Estimates from a network trained on simulations for real and hypothetical materials (not simulated directly)

Compound, Space group, System, Theory, Remark, Result
monoclinic F7 Rb2 W1, "C2/c, #15", "(111) face, from the bulk band edges", ML-DFT-HSE06, -, ionization potential 5.6 eV
amorphous As18Ge25Se41Te16, -, -, ML-r2SCAN+rVV10, a learned potential made the glass, formation energy -0.1 eV/atom